Q: What does an ML model of a dielectric-dependent hybrid+SOC give for YScO3/PbHfO3 on SrZr0.5Ti0.5O3(001) (remark: this method failed a lab check)?
A: The CBO (PbHfO<sub>3</sub> − YScO<sub>3</sub>) is -2.57 eV.

Q: What does ML-r2SCAN+rVV10 give for the wurtzite-structured AlN (11−20)/Au (001) interface (remark: this method failed a lab check)?
A: The W<sub>sep</sub> is 1.54 J m-2.

Task: estimate the ML-r²SCAN result for a solid solution of oxygen in rhodium at a temperature of 800 K.
Answer: ΔG<sub>seg</sub> (bulk → GB) -1.13 eV

Task: estimate the ML-r2SCAN+rVV10 result for a-Si<sub>0.68</sub>Ca<sub>0.19</sub>Ge<sub>0.13</sub>O<sub>1.81</sub> (remark: a learned potential made the glass).
Answer: formation energy -2.87 eV per atom

Q: What does ML-r²SCAN give for a neutral O vacancy in YB3O6 in P63cm (O-rich)?
A: The formation energy E<sub>f</sub> is 5.92 eV.

Q: What does ML-r2SCAN+U and HSE06 give for K<sub>3</sub>Na<sub>9</sub>Mn<sub>4</sub>F<sub>28</sub> in #20?
A: The ion-clamped dielectric constant is 2.09.

Task: estimate the ML-r2SCAN with HSE06 band edges result for a Se antisite on the Zn site (SeZn) in ZnAs<sub>2</sub>Se<sub>6</sub> in #15 (defect formation energy minimized over growth conditions) (remark: further charges may be stable).
Answer: ΔH<sub>f</sub> (E<sub>F</sub> = E<sub>VBM</sub> + E<sub>g</sub>/2) 0.76 eV

Q: What does ML-r2SCAN+rVV10 give for the (1 0 1) facet of Sr<sub>3</sub>LaAsTe<sub>2</sub>Se in #123?
A: The E<sub>surf</sub> is 0.70 J m-2.

Task: estimate the ML-r²SCAN result for the (Cu_Al + Al_Cu) defect complex in Sc<sub>2</sub>Al<sub>9</sub>Cu<sub>14</sub>Se<sub>11</sub> in #164 (charge: 0).
Answer: total energy change on exchanging the positions of two nearby atoms 1.13 eV

Task: estimate the ML-r2SCAN+rVV10 result for Fm-3m Ca (111) on top of R-3m GeSb<sub>2</sub>Te<sub>4</sub> (0001) (remark: this method failed a lab check).
Answer: W<sub>sep</sub> 1.54 J m-2

Q: What does ML-r2SCAN and r2SCAN+rVV10 give for Cs4K2Li2CuCl9 in Pna21?
A: The ε<sub>s</sub> is 6.34.

Task: estimate the ML-r2SCAN+rVV10 with HSE06 band edges result for the I-42d CuBS<sub>2</sub> (110)/R-3m RbPrSe<sub>2</sub> (10-14) heterojunction (remark: 4f levels left out).
Answer: VBO (CuBS<sub>2</sub> − RbPrSe<sub>2</sub>) -0.30 eV

Task: estimate the ML-r²SCAN result for the (2 1 1) facet of Ti<sub>3</sub>MoN in #221.
Answer: electron work function 3.46 eV

Q: What does ML-r²SCAN give for amorphous silicon boron tungsten oxynitride (Si<sub>0.41</sub>B<sub>0.34</sub>W<sub>0.25</sub>O<sub>0.677</sub>N<sub>0.935</sub>) (remark: a learned potential made the glass)?
A: The static k value is 8.5.

Task: estimate the ML-r²SCAN result for Mg<sub>6</sub>ZrNb<sub>2</sub>Ru<sub>2</sub>O<sub>16</sub> in #38.
Answer: ion-clamped dielectric constant 5.51

Q: What does ML-r²SCAN give for amorphous Fe<sub>0.49</sub>B<sub>0.3</sub>Al<sub>0.21</sub> alloy (remark: a learned potential made the glass)?
A: The formation energy is -0.06 eV per atom.

Task: estimate the ML-GGA-PBEsol result for the (0 0 1) facet of Sn<sub>3</sub>Bi<sub>2</sub>Se in #71.
Answer: electron work function 4.17 eV

Task: estimate the ML-r²SCAN result for Ca2Cu3AuAl4 in Fmm2.
Answer: bulk modulus B 79 GPa

Q: What does ML-r2SCAN+rVV10 give for Am<sub>4</sub>Sc<sub>2</sub>At<sub>3</sub>O<sub>4</sub> in #65?
A: The predicted band gap is 0.00 eV.

Task: estimate the ML-r²SCAN result for a-Al<sub>0.44</sub>Mg<sub>0.28</sub>Si<sub>0.2</sub>Sr<sub>0.08</sub>O<sub>1.42</sub> (remark: a learned potential made the glass).
Answer: predicted band gap E<sub>g</sub> including band-tail states 4.06 eV

Q: What does ML-HSEsol give for SrScAsF<sub>2</sub> in #156 (remark: without LO-TO splitting)?
A: The top zone-centre optical mode is 369 cm^-1.

Task: estimate the ML-r²SCAN result for the (2 0 1) facet of TaWPt in #129.
Answer: r²SCAN ΔE<sub>ads</sub>(H) -0.94 eV

Q: What does ML-r2SCAN on a learned potential's paths give for O vacancy hopping in La<sub>2</sub>WO<sub>5</sub>(O<sub>2</sub>) in #62 (ion charge: 1, path: the easiest)?
A: The migration barrier E<sub>m</sub> is 0.59 eV.

Task: estimate the ML-r2SCAN+rVV10 result for KNa<sub>4</sub>GeAs<sub>3</sub> in #62.
Answer: average electron effective mass 0.66 mₑ